# Neural-network predictions for materials that may not exist

Crystal & Functional & Remark & Formation energy per atom (E$_{form}$) [eV per atom] \\
\hline
amorphous Ni$_{42}$Cu$_{28}$P$_{24}$Pt$_{6}$ & ML-DFT-r2SCAN & a learned potential made the glass & -0.25 \\
amorphous Ga$_{2}$O$_{3}$-GeO$_{2}$-TiO$_{2}$ (22.8 mol% GeO$_{2}$ and 14.6 mol% TiO$_{2}$, balance Ga$_{2}$O$_{3}$) & ML-r2SCAN+rVV10 & a learned potential made the glass & -2.08 \\
amorphous Fe46P25Lu29 & ML-DFT-r2SCAN & a learned potential made the glass & -0.52 \\
amorphous Y$_{2}$O$_{3}$-doped TiO$_{2}$ (11.1 mol% Y$_{2}$O$_{3}$) & ML-r2SCAN+rVV10 & a learned potential made the glass & -3.45 \\